Crystal; Symmetry; Method; gap to the next-higher conduction band [eV]
tetragonal W₁₁H₂₂O₂S₄; I4₁/amd, tetragonal; ML-r2SCAN+rVV10; 0.06
rhombohedral Sr₄CeTh₃P₈; R3̄m, rhombohedral; ML-r2SCAN+rVV10; 0.01
monoclinic FrIr(SeO₄)₂; C2/m, monoclinic; ML-r2SCAN; 0.73
orthorhombic CaGe₃S₄; Cmcm, orthorhombic; ML-r2SCAN; 0.17
rhombohedral YBi₃O₆; R3̄, rhombohedral; ML-r2SCAN; 0.24
monoclinic SeH₆N₅NaO₃; C2/c, monoclinic; ML-r2SCAN+rVV10; 0.23
triclinic C₂₈H₁₆N₄O₂S₂; P1̄, triclinic; ML-r2SCAN+rVV10; 0.19
tetragonal Mg₃Al₆Te₈Se₄; P4̄2m, tetragonal; ML-r2SCAN+rVV10; 0.11
CsK4CuSb2; R-3m; ML-r2SCAN+rVV10; 0.67
triclinic C₁₁H₉Cl₂N₃O; P1̄, triclinic; ML-r2SCAN+rVV10; 0.05
orthorhombic Cs₂CrP₂S₇; I222, orthorhombic; ML-r2SCAN+rVV10; 0.22
BaCuScO3; Cmcm; ML-r2SCAN; 0.33
rhombohedral Sr₂Re₆S₁₁; R3̄c, rhombohedral; ML-r2SCAN; 0.00
monoclinic Sb₂SnI₈; C2/m, monoclinic; ML-r2SCAN+rVV10; 0.32
tetragonal SrMg₃HfN₄; I4₁/a, tetragonal; ML-r2SCAN; 0.37
monoclinic C₁₆H₈F₂N₂O₂; P2₁/c, monoclinic; ML-r2SCAN+rVV10; 0.00